Learned estimates of DFT results for known or invented materials

According to ML-r2SCAN meta-GGA, amorphous Ti57Hf24Nb19 oxide (remark: a learned potential made the glass) has a static relative permittivity of 25.9.
According to ML-r2SCAN+rVV10 with HSE06 band edges, NiGe(011)/GdScO₃(001) (remark: this method failed a lab check; 4f levels left out) has an electron Schottky barrier of 3.05 eV.
At the ML-r2SCAN+rVV10 with HSE06 band edges level, the Fe_Zn defect in CsSbZnSe₃ in P-1 (remark: further charges may be stable) shows a (+/0) thermodynamic transition level above the valence band edge of 0.65 eV.
According to an ML model of the study of a defect (r2SCAN, against HSE06's band edges), the Cᵢ defect in wurtz-stannite Ag₂ZnSiS₄ (remark: further charges may be stable) has a defect formation energy E_f (EF at midgap, most favorable chemical potentials) of 3.61 eV.
At the ML-HSE06 hybrid DFT level, YNb3(PO4)6 in R3 shows an optical dielectric constant of 3.01.
At the ML-r2SCAN meta-GGA level, Sn4TlSb9Se3 in R3 shows a shear modulus of 13.1 GPa.
At the ML-r2SCAN+rVV10 with HSE06 band edges level, monolayer SnO on Ni(110) (remark: this method failed a lab check) shows an electron Schottky barrier of 1.95 eV.
At the ML-r2SCAN+D4 level, TlPSeS₂ in Immm shows a bulk elastic modulus of 18.5 GPa.
According to ML-DFT (PBEsol), Lu₉B₉CN₂ in Cmcm has a shear modulus of 128 GPa.
According to ML-r2SCAN+rVV10, Pnnm RuAs2(010) on C2/c ZrMo2O8(001) (remark: this method failed a lab check) has a separation work of 0.57 J/m².
According to ML-r2SCAN+rVV10, the Pt₃Sn(111)–1L-GaSe interface has a rigid work of separation of 0.61 J/m².
At the ML-r2SCAN meta-GGA level, P in dilute solid solution in Zr in P6/mmm shows a heat of solution ΔH_sol from the pure element of -1.58 eV.